According to ML-r²SCAN, monoclinic La9Co2Ge11Pd6Rh in #12 has an elastic stiffness C66 of 45.4 GPa.

According to ML-r²SCAN, Hf3Co3Ge2 in Pmmm has an elastic stiffness C66 of 97.3 GPa.

According to ML-r²SCAN+rVV10, C2H6NaS3PSe in P21/c has an elastic stiffness C66 of 5.2 GPa.

According to ML-r²SCAN+rVV10, Bi4Sb2Pd8Au9 in C2/m has an elastic stiffness C66 of 22.7 GPa.

According to ML-r²SCAN, orthorhombic Zr2Cu5PtRh in #42 has an elastic stiffness C66 of 65.1 GPa.

According to ML-r²SCAN, tetragonal W5Sb4 in #87 has an elastic stiffness C66 of 82.4 GPa.

At the ML-r²SCAN+U and HSE06 level, BaInCl5 in P212121 shows an elastic stiffness C66 of 13.7 GPa.

According to ML-r²SCAN+rVV10 and r²SCAN, tetragonal AgMg2AlS4 in #121 has an elastic stiffness C66 of 32.4 GPa.

At the ML-r²SCAN level, tetragonal TbNi2Si3 in #139 shows an elastic stiffness C66 of 68.5 GPa.

According to ML-r²SCAN, orthorhombic SrCuB in #64 has an elastic stiffness C66 of 13.0 GPa.

At the ML-r²SCAN+rVV10 level, K6SnTe4 in Fmm2 shows an elastic stiffness C66 of 8.1 GPa.

According to ML-r²SCAN, TiRh4Zn2Ga in P4/mmm has an elastic stiffness C66 of 78.9 GPa.